Provenance: each value below was estimated by a machine-learned model emulating the named method, and none was calculated or measured. Some random noise has been added.

The table lists the ML-estimated r2SCAN+rVV10 relaxed separation work (lower of the values for leaving the impurity on the film or on the substrate) for NbN (001) coated with Sn (100), with an amount of S equivalent to 1.20 ML at the boundary (remark: this method has passed no lab check, and failed one on pairs that react) as 0.53 J/m².
ML-estimated HSE06 | the carbon-carbon pair (C_{O}–C_{Ti}) in anatase TiO2 | association energy (isolated defects minus complex) for neutral pair from neutral constituents | 2.10 eV
Within the ML-estimated HSE06 approximation, the pair binding energy for neutral pair from neutral constituents (positive = bound) for the V_O–Au_La pair in rhombohedral LAO takes the value about 6.0 eV.
ML-estimated r2SCAN+rVV10 predicts the relaxed separation energy per unit area for the Pd (111)-on-Al-terminated LiAlO2 (101) interface carrying 1.3e15 N atoms per square centimetre (remark: this method failed a lab check: a work of adhesion's change between two substrates) to be 0.4 J/m².
For the sequential binding energy (energy with which the preformed neutral cluster holds one further neutral interstitial) for interstitial Ru trapped by the SnV complex in Si, the ML-estimated HSE06 value is 3.1 eV.
The table lists the ML-estimated HSE06 binding energy of the complex (neutral defects, positive if bound) for a nitrogen-on-oxygen substitution paired with interstitial niobium in cubic Y2O3 as 4.5 eV.
For the beryllium-bismuth pair (BeB–BiAs) in cubic boron monoarsenide, the pair binding energy for neutral defects (energy cost of separating the pair) expected from ML-estimated HSE06 is 1.1 eV.
The ML-estimated r²SCAN result for the relaxed separation work of SnO2 (100) coated with Ni (111), with 1.3e15 atoms/cm² of Al at the boundary (remark: not checked against measurements) is about 3.5 J/m².
This section concerns the amorphous ZrN0.19O1.71/SiGe3 (001) heterointerface hosting interstitial S (remark: an idealized interface; a learned potential made the glass), whose dopant segregation energy in ML-estimated r²SCAN is -1.8 eV.
The pairing energy (neutral pair from neutral constituents, energy cost of separating the pair) for a Zr–Sc defect pair (Zrᵢ–Scᵢ) in B1 MgO, according to ML-estimated HSE06, is 3.7 eV.
Next is the Pd interstitial adjacent to a C substitutional on Si in zinc-blende SiGe (ordered alloy structure), where ML-estimated HSE06 puts the E_bind (positive = bound) for neutral pair from neutral constituents at 0.3 eV.
System: an interstitial O atom at the plane of contact between Lu3Si5 and Ge (110) (remark: an idealized interface); functional: ML-estimated r²SCAN; best-site segregation energy: about -4.1 eV.
Estimated binding energy of the complex (neutral pair from neutral constituents, positive if bound) for the silicon–cobalt complex (Si_Te–Coᵢ) in zinc-blende ZnTe (ML-estimated HSE06): about 3.1 eV.
